Machine-learning estimates, not calculations

## cubic CeO2, vacancy-N pair (V_{O}–N_{i})
ML-HSE results
remark: shallow levels aren't counted
transition level (+3/+1) above Ev: 1.68 eV

## cuprite (Cu2O), Ba-Sc pair (BaCu–ScCu)
ML-HSE results
remark: shallow levels aren't counted
triple donor level (+3/+2) above Ev: 0.64 eV